Estimated by a model fitted to DFT

According to ML-HSE06, O on Zr's site next to interstitial F in HfZrO4 [Pc] (an ordered alloy) has an E_bind (positive means attraction) for n-type limit, EF = Ec of 0.22 eV.
According to ML-predicted HSE06, a Ge-vacancy complex (Ge_C–Vac_C) in cubic diamond (C) (remark: shallow levels aren't counted) has an ε(+1/0) − Ev of 0.3 eV.
According to estimated HSE06, the I–Mg complex (I_O–Mg_Si) in α-quartz SiO2 [P3221] has an E_bind (positive means attraction) for I_O^+1 + Mg_Si^+1 -> (I_O-Mg_Si)^+2 of 4.62 eV.
According to ML-predicted HSE06, the Hf–Sn complex (Hf_In–Sn_In) in cubic In2O3 has an E_bind (positive means attraction) for EF = Ev + Eg/2 of -0.34 eV.
At the ML-estimated HSE06 level, Be on Zr's site next to Zn on Zr's site in ZrSiO4 [I41/amd] shows an E_bind (positive means attraction) for Be_Zr^-2 + Zn_Zr^-2 -> (Be_Zr-Zn_Zr)^-4 of -0.94 eV.
According to ML-estimated HSE06, the Li–Sr complex (Li_Hf–Sr_Hf) in polar orthorhombic HfO2 [Pca21] has an E_bind (positive means attraction) for Fermi level at the host's own trapped hole's level of 0.66 eV.
At the ML-predicted HSE06 level, Ag on Zn's site next to Br on S's site in zinc-blende ZnS [F-43m] shows an E_bind (positive means attraction) for n-type limit, EF = Ec of 0.21 eV.
At the ML-predicted HSE06 level, Nb on W's site next to Ti on W's site in 2H-WSe2 [P63/mmc] shows an E_bind (positive means attraction) for Nb_W^-1 + Ti_W^0 -> (Nb_W-Ti_W)^-1 of -0.07 eV.